Properties predicted by machine learning for known or invented materials (not calculations):

ML-r2SCAN meta-GGA run on Mg2VO4 (P4122), at 300 K finished: median free path (heat carriers) = 91 nm
ML-r2SCAN meta-GGA run on Tl2SiO3 (P4/n, tetragonal), 300 K finished: median free path (heat carriers) = 5 nm
ML-r²SCAN+U run on NaMgPO4 (sodium magnesium phosphate) (P21/c, monoclinic), 300 K finished: median free path (heat carriers) = 13 nm
ML-r2SCAN meta-GGA run on Ba3SrF8 (I4/mmm, tetragonal), 300 K finished: median free path (heat carriers) = 46 nm
ML-r2SCAN meta-GGA run on Ho2O2Te (holmium oxytelluride) (I4/mmm, tetragonal), 300 K finished: median free path (heat carriers) = 8 nm
ML-r2SCAN meta-GGA run on MgAl2C2 (Pnnm), at 300 K finished: median free path (heat carriers) = 31 nm
ML-r²SCAN+rVV10 run on Ba3ScAlS6 (R-3c), at 300 K finished: median free path (heat carriers) = 36 nm
ML-r²SCAN+rVV10 run on HfGeSe3 (C2/m, monoclinic), 300 K finished: median free path (heat carriers) = 33 nm
ML-r²SCAN+U run on NiAlFeO4 (Imma), at 300 K finished: median free path (heat carriers) = 152 nm
ML-r2SCAN meta-GGA run on CoMgRhO4 (Imma, orthorhombic), 300 K finished: median free path (heat carriers) = 188 nm
ML-r2SCAN meta-GGA run on NdSF (P21, monoclinic), 300 K finished: median free path (heat carriers) = 26 nm
ML-r2SCAN meta-GGA run on Ce3CdGaS7 (P63, hexagonal), 300 K finished: median free path (heat carriers) = 35 nm
ML-r2SCAN meta-GGA run on ZnDy2O4 (Fd-3m), at 300 K finished: median free path (heat carriers) = 76 nm
ML-r2SCAN meta-GGA run on Cr2FeGe6Te3O24 (C2/c), at 300 K finished: median free path (heat carriers) = 51 nm
ML-r2SCAN meta-GGA run on CaSi2Al2O8 (Pnma, orthorhombic), 300 K finished: median free path (heat carriers) = 41 nm
ML-r²SCAN+rVV10 run on BaMgS2 (Pnma), at 300 K finished: median free path (heat carriers) = 14 nm
ML-r2SCAN meta-GGA run on Bi2PtO4 (P4/ncc), at 300 K finished: median free path (heat carriers) = 56 nm
ML-r2SCAN meta-GGA run on Ba3Al2O6 (I4/mmm, tetragonal), 300 K finished: median free path (heat carriers) = 25 nm
ML-r2SCAN meta-GGA run on SrIn2O4 (strontium indate) (P4122, tetragonal), 300 K finished: median free path (heat carriers) = 84 nm
ML-r²SCAN+rVV10 run on LiYSe2 (Fm-3m, cubic), 300 K finished: median free path (heat carriers) = 14 nm
ML-r2SCAN meta-GGA run on Zr2N2S (P-3m1, trigonal), 300 K finished: median free path (heat carriers) = 34 nm
ML-r2SCAN meta-GGA run on SrSO4 (strontium sulfate) (I41/a, tetragonal), 300 K finished: median free path (heat carriers) = 12 nm
ML-r2SCAN meta-GGA run on K2Si(IO3)6 (R-3, rhombohedral), 300 K finished: median free path (heat carriers) = 18 nm
ML-r2SCAN meta-GGA run on Y4Mg6Mn2Tl3AgS16 (I-42m, tetragonal), 300 K finished: median free path (heat carriers) = 2.8 nm
ML-r2SCAN meta-GGA run on LaMg2AgS2O2 (P-1), at 300 K finished: median free path (heat carriers) = 4 nm
ML-r2SCAN meta-GGA run on Rb2Zr3OF12 (R-3m), at 300 K finished: median free path (heat carriers) = 9 nm
ML-r2SCAN meta-GGA run on CeOs4As12 (Im-3), at 300 K finished: median free path (heat carriers) = 48 nm
ML-r2SCAN meta-GGA run on Sc2CrWO8 (Cmmm, orthorhombic), 300 K finished: median free path (heat carriers) = 26 nm
ML-r2SCAN meta-GGA run on KScSnS4 (P21, monoclinic), 300 K finished: median free path (heat carriers) = 16 nm
ML-r2SCAN meta-GGA run on Ta2Ru3Ge2 (R3m, rhombohedral), 300 K finished: median free path (heat carriers) = 41 nm
ML-r²SCAN+rVV10 run on Au3TaTe4 (P-43m, cubic), 300 K finished: median free path (heat carriers) = 105 nm
ML-r2SCAN meta-GGA run on Lu2Ge2O7 (lutetium pyrogermanate) (P-3c1, trigonal), 300 K finished: median free path (heat carriers) = 64 nm